Approximate values from a learned model (not calculations)

Q: What does ML-r2SCAN+rVV10 with HSE06 band edges give for a ScPd3(110) contact to strontium hydride chloride (001) (remark: this method failed a lab check)?
A: The electron barrier is 1.84 eV.

Q: What does ML-r2SCAN+rVV10 with HSE06 band edges give for P-3m1 MgI2(0001) on R-3m Sr3P2O8(01-12)?
A: The valence offset (film less substrate) is 0.55 eV.

Task: estimate the ML-r2SCAN+rVV10 result for CuH3 (C2/m, no. 12).
Answer: energy of formation 0.13 eV/atom

Task: estimate the ML-PBEsol + spin-orbit coupling result for SrSi3P (P4/nmm, no. 129).
Answer: phonon-limited resistivity at 300 K 26.4 μΩ cm

Q: What does ML-r2SCAN give for BeB2O4 (Cc, no. 9)?
A: The electronic permittivity is 2.97.

Task: estimate the ML-r2SCAN, quasi-harmonic to first order result for Ba6Tm9Sn4Pt9S12 (I-43d, no. 220).
Answer: mean linear thermal expansion at 300 K by r2SCAN 11.7 10⁻⁶/K

Q: What does ML-r2SCAN+rVV10 give for a scandium diboride (0001)/V2GaC(0001) stack (remark: this method failed a lab check)?
A: The work of separation is 6.82 J/m².

Task: estimate the ML-r2SCAN+rVV10 result for amorphous Ti66W19Nb15 oxide (remark: a learned potential made the glass).
Answer: density 4.59 g/cm³

Q: What does ML-r2SCAN+rVV10 give for a two-layer Zr2PTe2 slab (remark: this method failed a lab check)?
A: The work of separation is 0.361 J/m².

Task: estimate the ML-HSE06 + spin-orbit coupling result for the In0.125Al0.5625Ga0.3125As0.9375P0.0625/In0.0625Ga0.9375As0.9375P0.0625 interface on a (001) In0.625Al0.375As substrate (remark: this method failed a lab check).
Answer: electron barrier from the first layer into the second -0.51 eV

Q: What does ML-r2SCAN with HSE06 band edges give for the H_i defect in SrVO2(SeO3)F (Pbca, no. 61) (remark: further charges may be stable)?
A: The transition level above valence band (+1/0) is 2.62 eV.

Task: estimate the ML-r2SCAN result for BaSm6Ga21Pt18 (Cmce, no. 64).
Answer: phonon-limited resistivity at 300 K 53 μΩ cm

Task: estimate the ML-r2SCAN result for Ti2Ga on Si(001), with segregated Zn.
Answer: interface energy 0.43 J/m²

Task: estimate the ML-r2SCAN+rVV10 with HSE06 band edges result for the Si_Se defect in gallium(III) selenide (Cmc21, no. 36) (in the growth limit that most favours this defect) (remark: further charges may be stable).
Answer: formation energy with Fermi level in mid gap 2.13 eV

Task: estimate the ML-r2SCAN with HSE06 band edges result for a ZrGa/aluminum nitride (000-1) Schottky junction (remark: this method failed a lab check).
Answer: electron barrier 2.73 eV

Q: What does ML-r2SCAN give for Ba2XeO6 (Fm-3m) (at 300 K)?
A: The isotopically pure lattice thermal conductivity is 2.30 W/(m K).